Estimates, from a fitted model

Columns: ML-estimated longitudinal sound speed [km/s]; ML-estimated melting point T_m [K]; ML-estimated heat of formation [eV/atom]; ML-estimated Young's modulus [GPa]
TiRhSb is 5.3 1800 -0.88 150
Zn2Si0.39Sn0.588Ge0.012P0.01 is 4.30 740 -0.02 90
Na5ZnSnGeSb5 is 3.05 790 -0.31 29
InSnS3 is 3.55 1000 -0.60 45
Ti2AlAu is 5.0 1700 -0.47 150
MnTaTe2 [P21/c] is 3.04 1400 -0.42 55
Ti2AlC0.7N0.3 is 8.7 2300 -0.87 280
Al0.9In0.1 is 5.7 830 -0.01 73